Machine-learning estimates, not calculations

C54 TiSi2, P_Ti with a neighbouring V_Ti | ML-estimated r2SCAN | energy barrier for diffusion (excluding formation) 3.6 eV
Sc2O3 (Ia-3), Fe hopping via vacancies, bixbyite, on Sc's site, paired with a vacancy of Sc, charge -2 | ML-predicted r2SCAN | migration enthalpy 2.4 eV
CaF2 (Fm-3m), vanadium migration by the interstitial mechanism, fluorite-type, charge +1 | ML-estimated DFT-r2SCAN | migration barrier 1.61 eV
wurtzite AlN, Mo_Al–V_Al complex carrying total charge 0 | ML-r2SCAN | migration barrier 3.12 eV
fluorite-type NiSi2, Mo_Si with a neighbouring V_Si | surrogate r2SCAN | rate-limiting migration barrier 1.99 eV
MgO (Fm-3m), mobile interstitial Na carrying total charge +1, rock-salt | ML-r2SCAN | migration barrier 1.06 eV
Si3N4 (P63/m), Te migration by the interstitial mechanism, β-phase, charge 0 | ML-predicted HSE06 | diffusion barrier 0.26 eV
Ge, interstitial P atoms in the -1 charge state, diamond-cubic | surrogate r2SCAN | activation energy for migration 0.61 eV
HfSiO4 (I41/amd), interstitially diffusing Se carrying total charge +2, zircon-type | ML-estimated r2SCAN | activation energy for migration 0.75 eV
polar orthorhombic HfO2, +2 state of substitutional C on the O sublattice diffusing with a O vacancy | ML-predicted r2SCAN | migration enthalpy 1.39 eV
La2O3, Ag atom at an interstitial site [0], hexagonal | ML-estimated r2SCAN | energy barrier for diffusion (excluding formation) 0.76 eV
zinc-blende AlAs, Br in interstitial configuration, q = +3 | ML-r2SCAN | activation energy for migration 1.71 eV
SiC (F-43m), N substituting Si and migrating via a Si vacancy in charge state -1, 3C | ML-estimated HSE06 | migration energy 6.57 eV
InGaAs2 (P-4m2), hafnium migration by the interstitial mechanism, ordered zinc-blende, charge +2 | ML-r2SCAN | migration barrier 1.24 eV
CoSi2, Sn on the Si site paired with a Si vacancy, fluorite-type | estimated r2SCAN | rate-limiting migration barrier 2.09 eV
InP, +2 state of Cu_int, zinc-blende | ML-HSE06 | energy barrier for diffusion (excluding formation) 0.72 eV
zinc-blende ZnSe, S(i)^+2 | ML-predicted r2SCAN | migration barrier 0.79 eV
Si (Fd-3m), N_Si–V_Si complex with charge +1, diamond-cubic | ML-r2SCAN | migration barrier 2.86 eV
Au, Ag_Au bound to a nearest-neighbour Au vacancy, fcc | ML-estimated r2SCAN | kinetic barrier to long-range diffusion 0.84 eV
Al2O3 (R-3c), Zn migration by the interstitial mechanism, corundum, charge 0 | ML-predicted HSE06 | migration barrier 1.5 eV
WS2, Br atom at an interstitial site [+1], bulk 2H | ML-estimated HSE06 | rate-limiting migration barrier 0.77 eV
Y2O3 (Ia-3), W interstitial carrying total charge 0, bixbyite | ML-r2SCAN | rate-limiting migration barrier 2.04 eV
garnet Y3Al5O12, +2 state of Pd atom at an interstitial site | ML-predicted r2SCAN | hopping barrier for long-range diffusion 0.95 eV
TiO2, interstitial I atoms in charge state +1, rutile | ML-predicted r2SCAN | hopping barrier for long-range diffusion 1.11 eV
SiGe (F-43m), interstitial Cr diffusion, ordered zinc-blende, charge +2 | surrogate r2SCAN | long-range migration barrier 0.76 eV
rhombohedral LaAlO3, mobile interstitial Ni with charge 0 | ML-predicted r2SCAN | migration energy 1.17 eV
In2O3 (Ia-3), phosphorus migration by the interstitial mechanism, bixbyite, charge +1 | estimated HSE06 | long-range migration barrier 1.68 eV
ZrN (Fm-3m), Cr migration by the vacancy mechanism, rock-salt, on N's site, paired with a vacancy of N | ML-predicted r2SCAN | long-range migration barrier 3.83 eV
MoS2 (P63/mmc), interstitially diffusing Ca [+2], bulk 2H | estimated HSE06 | migration barrier 1.28 eV
WSe2 (P63/mmc), interstitial Ti diffusion, bulk 2H, charge +1 | ML-estimated HSE06 | migration barrier 1.59 eV
β-gallium sesquioxide, vanadium interstitial migration, +2 charge state | estimated hybrid DFT (HSE06) | migration barrier 0.97 eV
YOF (R-3m), Ti migration by the interstitial mechanism, rhombohedral, charge +4 | ML-estimated HSE06 | long-range migration barrier 2.24 eV